Properties predicted by machine learning for materials that may not exist.

When V16Mo15Cl (space group Fmm2) is calculated with ML-DFT-r2SCAN, the ferromagnetic stabilization energy relative to the lowest competing magnetic order is -3 meV per magnetic atom.

When ZrRe3Sn4N9 (space group Cmmm) is calculated with ML-DFT-r2SCAN, the ferromagnetic stabilization energy relative to the lowest competing magnetic order is -3 meV per magnetic atom.

We ran ML-r²SCAN+U on TlNiInBr6 (space group P4/nbm) and found that its ferromagnetic stabilization energy relative to the lowest competing magnetic order is -3 meV per magnetic atom.

When CaNi47In16 (space group I4/mmm) is calculated with ML-DFT-r2SCAN, the ferromagnetic stabilization energy relative to the lowest competing magnetic order is 2 meV per magnetic atom.

We ran ML-DFT-r2SCAN on CoPd2Ag (space group P-6m2) and found that its ferromagnetic stabilization energy relative to the lowest competing magnetic order is 9 meV per magnetic atom.

We ran ML-r²SCAN+U on BaLiTaVO6 (space group Pc) and found that its ferromagnetic stabilization energy relative to the lowest competing magnetic order is -2 meV per magnetic atom.

When Gd6WO12 (space group R-3) is calculated with ML-DFT-r2SCAN, the ferromagnetic stabilization energy relative to the lowest competing magnetic order is -3 meV per magnetic atom.

We ran ML-DFT-r2SCAN on IrTe2 (space group Pnnm) and found that its ferromagnetic stabilization energy relative to the lowest competing magnetic order is 0 meV per magnetic atom.

We ran ML-r²SCAN+U on RaNiS2O8 (space group P-1) and found that its ferromagnetic stabilization energy relative to the lowest competing magnetic order is -1 meV per magnetic atom.

We ran ML-DFT-PBEsol on MnRu3Si2 (space group P4/mmm) and found that its ferromagnetic stabilization energy relative to the lowest competing magnetic order is -98 meV per magnetic atom.

When CaTi2Mo2As7 (space group I-42d) is calculated with ML-r²SCAN+rVV10, the ferromagnetic stabilization energy relative to the lowest competing magnetic order is 0 meV per magnetic atom.

We ran ML-r²SCAN+U on Li3Co2NbO6 (space group P-3m1) and found that its ferromagnetic stabilization energy relative to the lowest competing magnetic order is -11 meV per magnetic atom.